Neural-network predictions for materials that may not exist

- P213 OsSi(110) on P63/mmc NiSb(10-10): ML-r²SCAN+rVV10 (remark: this method failed a lab check) ideal work of separation 2.17 J/m^2
- trigonal Co₂AlSi₂ (011̄1)/tetragonal AlInP₂ (112) [zincblende (110)] interface, coincidence cell 2: ML-r²SCAN+rVV10 (remark: this method failed a lab check) ideal work of separation 1.54 J/m^2
- rhombohedral PdCoO₂ (011̄5)/zircon-type HfSiO₄ (101) interface: ML-r²SCAN+rVV10 (remark: this method failed a lab check) ideal work of separation 1.81 J/m^2
- rock-salt KH (110)/tetragonal CuAlSe₂ (110) interface: ML-r²SCAN+rVV10 (remark: this method failed a lab check) ideal work of separation 1.12 J/m^2
- Im-3m Mo(110) on P4/mbm Hf3Ge2(100): ML-r²SCAN+rVV10 (remark: this method failed a lab check) ideal work of separation 3.99 J/m^2
- cubic MgPd (111)/cubic YIr₂ (110) interface: ML-r²SCAN+rVV10 (remark: this method failed a lab check) ideal work of separation 3.59 J/m^2
- P21/c MoO2(100) on Pnnm OsP2(101): ML-r²SCAN+rVV10 (remark: this method failed a lab check) ideal work of separation 1.92 J/m^2
- Cmce P(010) on P42/mnm ZrO2(100): ML-r²SCAN+rVV10 (remark: this method failed a lab check) ideal work of separation 0.29 J/m^2
- trigonal SiTe₂ (0001)/rhombohedral BaTiO₃ (112̄0) interface: ML-r²SCAN+rVV10 (remark: this method failed a lab check) ideal work of separation 0.31 J/m^2
- Fm-3m NaF(100) on I41/amd Mo2N(001): ML-r²SCAN+rVV10 (remark: this method failed a lab check) ideal work of separation 0.72 J/m^2
- cementite-type Cr₃C (010)/monoclinic Cu₂GeS₃ (010) interface: ML-r²SCAN+rVV10 (remark: this method failed a lab check) ideal work of separation 3.72 J/m^2
- tetragonal RbN₃ (112)/orthorhombic Sr₂Nb₂O₇ (010) interface: ML-r²SCAN+rVV10 (remark: this method failed a lab check) ideal work of separation 0.62 J/m^2
- orthorhombic La₄O₄Se₃ (010)/monoclinic As₂Te₃ (100) interface: ML-r²SCAN+rVV10 (remark: this method failed a lab check) ideal work of separation 0.42 J/m^2
- perovskite PrScO₃ (100)/tetragonal AlGaAs₂ (100) [zincblende (110)] interface, coincidence cell 2: ML-r²SCAN+rVV10 (remark: this method failed a lab check) ideal work of separation 1.79 J/m^2
- hexagonal MgTe (112̄0)/hexagonal Ru (101̄0) interface, coincidence cell 2: ML-r²SCAN+rVV10 (remark: this method failed a lab check) ideal work of separation 2.10 J/m^2
- hexagonal NbN (101̄1)/rock-salt LiI (110) interface, coincidence cell 4: ML-r²SCAN+rVV10 (remark: this method failed a lab check) ideal work of separation 1.10 J/m^2
- cubic C (100)/body-centered tetragonal In (110) interface: ML-r²SCAN+rVV10 (remark: this method failed a lab check) ideal work of separation 2.76 J/m^2
- SiO₂ (110) (I4̄2d)/palmierite-type Ba₃V₂O₈ (011̄5) interface, coincidence cell 3: ML-r²SCAN+rVV10 (remark: this method failed a lab check) ideal work of separation 2.07 J/m^2
- cubic Li₃Sb (110)/orthorhombic CaSc₂O₄ (001) interface: ML-r²SCAN+rVV10 (remark: this method failed a lab check) ideal work of separation 1.10 J/m^2
- cubic LaPb₃ (110)/hexagonal AlN (112̄0) interface, coincidence cell 3: ML-r²SCAN+rVV10 (remark: this method failed a lab check) ideal work of separation 1.12 J/m^2
- hexagonal CdSe (112̄0)/cubic CoAl₂O₄ (110) interface: ML-r²SCAN+rVV10 (remark: this method failed a lab check) ideal work of separation 0.83 J/m^2
- hexagonal Zr₅Ge₃ (0001)/cubic AlP (110) interface: ML-r²SCAN+rVV10 (remark: this method failed a lab check) ideal work of separation 2.32 J/m^2
- cubic Gd₂O₃ (110)/hexagonal SrCuAs (112̄0) interface, coincidence cell 3: ML-r²SCAN+rVV10 (remark: this method failed a lab check) ideal work of separation 1.11 J/m^2
- P63/mmc BN(0001) on I-42d ZnSiAs2(110), fit 2: ML-r²SCAN+rVV10 (remark: this method failed a lab check) ideal work of separation 0.26 J/m^2